Within ML-HSE, Ac6OsO12 in R-3 (remark: without LO-TO splitting) is found to have an ω_max(Γ) of 669 cm⁻¹.
Within ML-r²SCAN, Mg5Zn3CuO9 in Cmc21 (remark: without LO-TO splitting) is found to have an ω_max(Γ) of 617 cm⁻¹.
Mg2Ir3Sn in R-3m was studied in ML-r²SCAN (remark: without LO-TO splitting), where its ω_max(Γ) equals 293 cm⁻¹.
Pa10Se3 in R-3m was studied in ML-r2SCAN+rVV10 (remark: without LO-TO splitting), where its ω_max(Γ) equals 170 cm⁻¹.
Sr5V3O12F in P63/m was studied in ML-r²SCAN (remark: without LO-TO splitting), where its ω_max(Γ) equals 912 cm⁻¹.
Within ML-r²SCAN, disodium selenate in P21 (remark: without LO-TO splitting) is found to have an ω_max(Γ) of 905 cm⁻¹.
K2LiPO4 in Pnma was studied in ML-r²SCAN (remark: without LO-TO splitting), where its ω_max(Γ) equals 1102 cm⁻¹.
Within ML-r²SCAN, Rb2CrNi6RhO12 in C2/c (remark: without LO-TO splitting) is found to have an ω_max(Γ) of 644 cm⁻¹.